H6O2CsCrF6 [Pa-3]; ML-DFT-r2SCAN; compression modulus: 25.6 GPa
Zr3In/InP(110) contact; ML-DFT-r2SCAN; interfacial energy γ: -0.90 J m-2
CaMo3O13P3 [P21/m]; ML-r2SCAN+U; E_form: -2.45 eV/atom
Bi6Ti6Zr [P6/mmm]; ML-DFT-r2SCAN; compression modulus: 92 GPa
rock-salt TbAs(100)/tetragonal CuInS2(101) interface; ML-r2SCAN+rVV10 (remark: this method failed a lab check); W_sep: 0.76 J m-2
hexagonal Zr(0001)/rhombohedral RbSmO2(0001) stack; ML-r2SCAN+rVV10 with HSE06 band edges (remark: this method failed a lab check; 4f levels left out); Schottky barrier height for electrons: 4.24 eV
Fm-3m Ag(111) on Fm-3m SnTe(110); ML-r2SCAN+rVV10 with HSE06 band edges (remark: this method failed a lab check); Schottky barrier height for electrons: 0.20 eV
amorphous Bi30Ag21P49; ML-r2SCAN with HSE06's shift (remark: a learned potential made the glass; this method failed a lab check); predicted Tauc gap: 0.74 eV
CuScSb6Te6Se2 [I-42d], copper interstitial; ML-DFT-HSE06 (remark: further charges may be stable); (+/0) level relative to the valence band maximum: 0.74 eV
CoCu2Mg2 [C2/c]; ML-DFT-r2SCAN; plasma frequency: 4.02 eV
AlNi8Ge2(001) surface [Immm]; ML-DFT-r2SCAN; E_vac − EF: 4.75 eV
LaYTiO5 [P21/c], (10-2) surface; ML-DFT-r2SCAN; VBM depth below vacuum: 6.00 eV